AgGaTeS (Imma), (110) surface
functional: ML-r²SCAN+rVV10
ionization energy: 5.64 eV

KRaUO4 (I4mm), (112) surface
functional: ML-r²SCAN+U+rVV10
ionization energy: 3.11 eV